Within ML-r²SCAN with HSE06 band edges, a vacant Si site in Mg1 N2 Si1 (P6) (at the chemical potential limit most favorable to the defect) (remark: further charges may be stable) is found to have a ΔHf (EF = E_VBM + Eg/2) of 7.70 eV.

Within ML-r²SCAN with HSE06 band edges, substitutional Ir on the Ni site in Ni3 S8 Ta2 (Pbam) (at the chemical potential limit most favorable to the defect) (remark: further charges may be stable) is found to have a ΔHf (EF = E_VBM + Eg/2) of 0.55 eV.

Substitutional Se on the Te site in Cu2 Os1 Sn1 Te4 (I-42m) (at the chemical potential limit most favorable to the defect) was studied in ML-r²SCAN+rVV10 with HSE06 band edges (remark: further charges may be stable), where its ΔHf (EF = E_VBM + Eg/2) equals 0.22 eV.

Within an ML model of the study of a defect (r²SCAN, against HSE06's band edges), interstitial Cl in ordered CuAlTe0.5Se1.5 (C2) (remark: further charges may be stable) is found to have a defect formation energy E_f (EF at midgap, most favorable chemical potentials) of 2.74 eV.